Estimates, from a fitted model

Rb4MgH6 has an ML-estimated enthalpy of formation that is -0.29 eV atom⁻¹.

We take the ML-estimated Poisson's ratio of DyPr<sub>2</sub>NbO<sub>7</sub> to be 0.26.

It is known that YNiPd has an ML-estimated Debye temperature θ_D of 270 K.

Na<sub>4</sub>Mg(SiO<sub>3</sub>)<sub>2</sub> is characterized by an ML-estimated band gap of 5.86 electron-volts.

For BiOCl<sub>0.1</sub>Br<sub>0.9</sub>, the room-temperature ML-estimated dielectric constant is 70.

ML-estimated E_g [K<sub>2</sub>Ag<sub>3</sub>Bi<sub>3</sub>S<sub>7</sub>] = 1.6 electron-volts

The material of interest, CaSn<sub>2</sub>(BO<sub>4</sub>)<sub>2</sub>, has an ML-estimated static dielectric constant of 10.1.

The ML-estimated fundamental band gap of orthorhombic Ir<sub>0.85</sub>Si<sub>0.15</sub>F<sub>4</sub> (Fdd2, No. 43) is 1.57 eV.